Predictions of a model fitted to DFT (not first-principles results).

Ba2AgAu3Sn4 (space group P-4m2); ML-r2SCAN; reflectance (550 nm) 47.3 %
Ba2ZnSi6B4Ir4 (space group R3m); ML-r2SCAN; highest plasma frequency 2.65 eV